Machine-learning estimates, not calculations

With ML-r²SCAN+rVV10, we obtain for Fm-3m NaCl(100) on Fm-3m GeTe(100) an ideal work of separation of 0.2 J m⁻².

Calculations on a FeNi(101)/BaTe$_{2}$(112) junction with ML-r²SCAN+rVV10 (remark: this method failed a lab check: work of separation) yield an ideal work of separation of 1.61 J m⁻².

Calculations on a Co$_{2}$MnSi(211)/PbBr$_{2}$(001) junction with ML-r²SCAN+rVV10 (remark: this method failed a lab check: work of separation) yield an ideal work of separation of 0.93 J m⁻².

With ML-r²SCAN+rVV10, we obtain for P63/mmc Be(0001) on I4/mmm MoSi2(110) an ideal work of separation of 3.06 J m⁻².

Calculations on a fcc Co(110)/V(110) junction with ML-r²SCAN+rVV10 yield an ideal work of separation of 5.6 J m⁻².

With ML-r²SCAN+rVV10, we obtain for Im-3m K(100) on F-43m GaP(110) (remark: this method failed a lab check: work of separation) an ideal work of separation of 0.84 J m⁻².

With ML-r²SCAN+rVV10, we obtain for a CuAl$_{2}$(101)/BaPd(111) junction an ideal work of separation of 1.88 J m⁻².

Calculations on a WN(10$\bar{1}$2)/monoclinic MoO$_{2}$(100) junction with ML-r²SCAN+rVV10 yield an ideal work of separation of 2.47 J m⁻².

With ML-r²SCAN+rVV10, we obtain for a Pd$_{2}$Ge(10$\bar{1}$0)/NbAs$_{2}$(20$\bar{1}$) junction an ideal work of separation of 2.37 J m⁻².

Calculations on a MnF$_{2}$(110)/SrCl$_{2}$(110) junction with ML-r²SCAN+rVV10 yield an ideal work of separation of 0.58 J m⁻².

Calculations on Pnma Co2Si(101) on P6/mmm YB2(11-20) with ML-r²SCAN+rVV10 yield an ideal work of separation of 3.92 J m⁻².

Calculations on a Ta$_{2}$C(0001)/PdCu$_{3}$(100) junction with ML-r²SCAN+rVV10 yield an ideal work of separation of 4.8 J m⁻².

Calculations on I4/mcm KN3(112) on R-3m B6O(10-11) with ML-r²SCAN+rVV10 yield an ideal work of separation of 1.61 J m⁻².

With ML-r²SCAN+rVV10, we obtain for a ZnO(10$\bar{1}$0)/La$_{2}$GeI$_{2}$(0001) junction an ideal work of separation of 0.34 J m⁻².

Calculations on an YB$_{2}$(10$\bar{1}$1)/NaCl(110) junction with ML-r²SCAN+rVV10 (remark: this method failed a lab check: work of separation) yield an ideal work of separation of 0.61 J m⁻².

With ML-r²SCAN+rVV10, we obtain for a Nb$_{3}$Au(111)/KNdS$_{2}$(0001) junction (remark: this method failed a lab check: work of separation) an ideal work of separation of 0.55 J m⁻².

With ML-r²SCAN+rVV10, we obtain for a hexagonal Co(0001)/SiGe(110) junction (remark: this method failed a lab check: work of separation) an ideal work of separation of 3.08 J m⁻².

With ML-r²SCAN+rVV10, we obtain for a MgAu(110)/BiO$_{2}$(111) junction (remark: this method failed a lab check: work of separation) an ideal work of separation of 3.94 J m⁻².

With ML-r²SCAN+rVV10, we obtain for a TaMoN(001)/Ni$_{5}$Ge$_{3}$(100) junction an ideal work of separation of 2.14 J m⁻².

With ML-r²SCAN+rVV10, we obtain for P-31c Ti3O(10-10) on P63/mmc AuSn(10-10) an ideal work of separation of 2.84 J m⁻².

With ML-r²SCAN+rVV10, we obtain for a WC(11$\bar{2}$0)/RuAl(100) junction an ideal work of separation of 5.39 J m⁻².

Calculations on a Gd$_{2}$BiO$_{2}$(101)/Pd$_{4}$S(110) junction with ML-r²SCAN+rVV10 yield an ideal work of separation of 2.4 J m⁻².

Calculations on a BaMoO$_{3}$(100)/YPt$_{2}$(100) junction with ML-r²SCAN+rVV10 yield an ideal work of separation of 2.68 J m⁻².

With ML-r²SCAN+rVV10, we obtain for a Ni$_{3}$Ge(111)/Ni$_{3}$B(010) junction an ideal work of separation of 4.54 J m⁻².

With ML-r²SCAN+rVV10, we obtain for a Ta(100)/HfGeO$_{4}$(103) junction (remark: this method failed a lab check: work of separation) an ideal work of separation of 3.6 J m⁻².

With ML-r²SCAN+rVV10, we obtain for Cmcm DyCl3(001) on P-3m1 SrZn2As2(0001) an ideal work of separation of 0.28 J m⁻².

With ML-r²SCAN+rVV10, we obtain for a LaFeO$_{3}$(100)/ZnSnP$_{2}$(110) junction an ideal work of separation of 1.41 J m⁻².

With ML-r²SCAN+rVV10, we obtain for a Ni$_{3}$B(001)/Mo$_{2}$C(010) junction an ideal work of separation of 4.97 J m⁻².

With ML-r²SCAN+rVV10, we obtain for Fm-3m YSe(100) on R-3 CaSnO3(01-12) (remark: this method failed a lab check: work of separation) an ideal work of separation of 2.05 J m⁻².

With ML-r²SCAN+rVV10, we obtain for a NdB$_{6}$(111)/Co$_{2}$MnGa(110) junction an ideal work of separation of 2.75 J m⁻².

With ML-r²SCAN+rVV10, we obtain for a V(110)/Pd(100) junction an ideal work of separation of 5.34 J m⁻².

With ML-r²SCAN+rVV10, we obtain for a Ti$_{2}$AlC(0001)/AuZn(111) junction an ideal work of separation of 3.62 J m⁻².